Rough figures, taken from calculations and perturbed at random.

With approximate DFT-HSE06, the (5+/4+) level's depth below the conduction band minimum for a substitutional carbon impurity at the oxygen site next to a substitutional niobium impurity at the hafnium site in monoclinic HfO2 (P21/c) (remark: C_O–Nb_Hf(+5) may not be converged) is 3.24 eV.
For the (+/0) level's depth below the conduction band minimum for Na on Cu's site next to interstitial H in Cu2O (Pn-3m), the approximate DFT-HSE06 value is about 1.62 eV.
If approximate DFT-HSE06 is used for a silicon-on-carbon antisite defect next to a carbon vacancy in 4H-CSi (remark: Si_C–v_C can rearrange into a lower defect), the resulting (2+/+) level's depth below the conduction band minimum is 1.5 eV.
For a substitutional magnesium impurity at the zinc site next to a gallium vacancy in GaInO4Zn (P2/m, ordered alloy structure) (remark: the host may rearrange around Mg_Zn–v_Ga(0)), the (0/3−) level's depth below the conduction band minimum at the approximate DFT-HSE06 level of theory is 2.2 eV.
The table lists the approximate DFT-HSE06 (0/−) level's depth below the conduction band minimum for substitutional boron next to substitutional germanium in cubic diamond (C) as about 3.4 eV.
For reference, the approximate DFT-HSE06 (−/2−) level's depth below the conduction band minimum for a substitutional niobium impurity at the molybdenum site next to a substitutional phosphorus impurity at the sulfur site in 2H-MoS2 is 0.99 eV.
For a substitutional silver impurity at the cadmium site next to a substitutional phosphorus impurity at the tellurium site in zinc blende CdTe (remark: the host may rearrange around Ag_Cd–P_Te(0)), the (2+/0) level's depth below the conduction band minimum at the approximate DFT-HSE06 level of theory is 1.32 eV.
Within the approximate DFT-HSE06 approximation, the (0/2−) level's depth below the conduction band minimum for a substitutional silicon impurity at the hafnium site next to an oxygen interstitial in monoclinic HfO2 (P21/c) takes the value 3.2 eV.
For a substitutional fluorine impurity at the oxygen site next to a substitutional magnesium impurity at the aluminum site in sapphire (Al2O3), the (0/2−) level's depth below the conduction band minimum expected from approximate DFT-HSE06 is 0.0 eV.
The approximate DFT-HSE06 value of the (+/0) level's depth below the conduction band minimum for a substitutional aluminum impurity at the silicon site next to interstitial hydrogen in O4SiZr (I41/amd) is about 6.25 eV.
For a substitutional chlorine impurity at the sulfur site next to a sulfur vacancy in zinc blende SZn (F-43m) (remark: the host may rearrange around Cl_S–v_S(0)), approximate DFT-HSE06 gives the (+/0) level's depth below the conduction band minimum as about 0.27 eV.
We consider a substitutional tin impurity at the indium site next to an indium vacancy in GaInO4Zn (P2/m, ordered alloy structure) (remark: Sn_In–v_In(+2) can rearrange into a lower defect; the host may rearrange around Sn_In–v_In(+2); a lower state of Sn_In–v_In(+2) may be missing; the host may rearrange around Sn_In–v_In(+1)), for which the approximate DFT-HSE06 (2+/+) level's depth below the conduction band minimum is about 2.7 eV.
